Surrogate-model predictions

Within ML-predicted r2SCAN+rVV10, TaN(100) [Fm-3m]/Tm(10-11) [P63/mmc] is found to have an ideal work of separation of 3.04 J/m2.
Cr3Si(110) [Pm-3n]/HfB2(10-11) [P6/mmm] was studied in ML-predicted r2SCAN+rVV10, where its ideal work of separation equals 4.98 J/m2.
HfRu(110) [Pm-3m]/BAs(100) [F-43m] was studied in ML-predicted r2SCAN+rVV10 (remark: this method failed a lab check: work of separation), where its ideal work of separation equals 3.19 J/m2.
Within ML-predicted r2SCAN+rVV10, P-62m Pd2Ge(10-10) on Pm-3m HoTl(110) is found to have an ideal work of separation of 2.81 J/m2.
SrTiO3(100) [Pm-3m]/ZnSiN2(010) [Pna21] was studied in ML-predicted r2SCAN+rVV10, where its ideal work of separation equals 1.31 J/m2.
R-3m As(0001) on C2/c BiVO4(11-1) was studied in ML-predicted r2SCAN+rVV10 (remark: this method failed a lab check: work of separation), where its ideal work of separation equals 0.32 J/m2.
Within ML-predicted r2SCAN+rVV10, P21/m Nb2Se3(10-1) on C2/m BaBiO3(010) (remark: this method failed a lab check: work of separation) is found to have an ideal work of separation of 1.09 J/m2.
Within ML-predicted r2SCAN+rVV10, TiB(001) [Pnma]/Sb2Te(0001) [P-3m1] is found to have an ideal work of separation of 1.97 J/m2.